## trigonal CsYP2Se6 (P312, No. 149)
ML-HSE results
predicted electronic band gap: 3.0 eV

## non-crystalline Ge13Se20Si12Te55
ML-r2SCAN+D3 results
remark: a learned potential made the glass
predicted electronic gap not counting tail states: 1.2 eV